# Machine-learning estimates for known or invented materials (not first-principles results)

With ML-r²SCAN, we obtain for trigonal KAl2GeAs [P3m1, #156] an ion-clamped dielectric constant (r²SCAN) of 9.9.
With ML-r2SCAN and r2SCAN+rVV10, we obtain for tetragonal MgSrSn2P4 [I-4, #82] an ε_s of 14.6.
Calculations on glassy SiSrTaON (24.9 at.% Si, 8 at.% Sr, 3.7 at.% Ta, 56.5 at.% O and 7 at.% N) with ML-r²SCAN (remark: a learned potential made the glass) yield a ΔE_f of -2.78 eV per atom.
Calculations on a film of a-Ta2O5 on Ge7Sn with ML-r2SCAN with hybrid band edges (remark: a learned potential made the glass; this method failed a lab check) yield a conduction band lineup (Ta2O5 measured from Ge7Sn) of 1.95 eV.
With ML-r²SCAN, we obtain for cubic Na6Mo2O9 [Fm-3m, #225] a modulus of rigidity (G) of 28.6 GPa.
Calculations on the InP(100)/LaSe interface with ML-r²SCAN yield a specific interface energy γ_i of 0.18 J m-2.
Calculations on orthorhombic V6SiGe2O21 [Imma, #74] with ML-HSE06 yield a predicted electronic band gap of 2.83 eV.
Calculations on the Sr impurity in Ag at T = 900 K with ML-r²SCAN yield a grain-boundary segregation free energy ΔG_seg of -0.83 eV.
Calculations on glassy Ge4SbSe5 with ML-r2SCAN+rVV10 (remark: a learned potential made the glass) yield a Young's modulus of elasticity of 27.7 GPa.
With ML-r2SCAN+rVV10, we obtain for a (221)-oriented cubic BaO surface [Pm-3m, #221] (from the bulk band edges) an ionisation energy of 3.03 eV.
With ML-r²SCAN, we obtain for a Mg3Nb gate on a-ZrO2 (remark: a learned potential made the glass; this method failed a lab check) an effective work function (EWF) of 3.53 eV.
With ML-r2SCAN+rVV10, we obtain for trigonal La2TeSb3 [P-3m1, #164] a modulus of rigidity (G) of 21.3 GPa.